Estimated by a model fitted to DFT

monoclinic hafnia, oxygen-rhenium pair (Oᵢ–Re_Hf) | ML-estimated HSE06 (remark: shallow levels aren't counted) | (0/-) level's depth below the conduction band minimum 2.41 eV
beta-gallium(III) oxide, niobium-aluminum pair (Nb_Ga–Al_Ga) | estimated HSE06 | pair binding energy (Al_Ga⁰ + Nb_Ga²⁺ -> (Al_Ga–Nb_Ga)²⁺, energy cost of separating the pair) 0.04 eV
diamond-cubic silicon (Fd3̄m, #227), V_Si-mediated Cr_Si diffusion, neutral | ML-r2SCAN | migration barrier 1.41 eV